Zr₃Ni/amorphous HfO₂ interface by ML-DFT (r2SCAN) (remark: a learned potential made the glass) -> unrelaxed Wad 3.54 J/m2